formula, symmetry, method, result
calcium platinum oxide Ca₂PtO₄, "Pbam, orthorhombic", ML-HSE06, electronic dielectric constant 4.48
AgSrSeF, "P4/nmm, tetragonal", ML-HSE06, electronic dielectric constant 4.94
strontium potassium tungsten oxide Sr₂KWO₆, "P2₁/c, monoclinic", ML-HSE06, electronic dielectric constant 3.80
CaMo3O6, Cm, ML-r²SCAN, electronic dielectric constant 8.7
Bi₂LuBa₂BrO₆, "P4/mmm, tetragonal", ML-HSE06, electronic dielectric constant 4.66
barium radium gold oxide BaRa₄Au₂O₈, "I4/mmm, tetragonal", ML-r²SCAN, electronic dielectric constant 4.59
Co₂AcNa₂SeO₉, "Pmn2₁, orthorhombic", ML-r2SCAN+U, electronic dielectric constant 6.04
Ti3ZnCd3MoN8, P21, ML-r²SCAN, ε_elec from r2SCAN 10.0
thallium lead zirconium selenide Tl₂PbZrSe₄, "C2/c, monoclinic", ML-r2SCAN and r2SCAN+rVV10, electronic dielectric constant 10.9
Mg4Te2O9, C2/c, ML-r2SCAN+U and HSE06, electronic dielectric constant 3.42
MgBe3TeSe3, Cc, ML-r2SCAN and r2SCAN+rVV10, electronic dielectric constant 5.60
gadolinium iron oxide Gd₃FeO₆, "Cmc2₁, orthorhombic", ML-r²SCAN, ε_elec from r2SCAN 4.42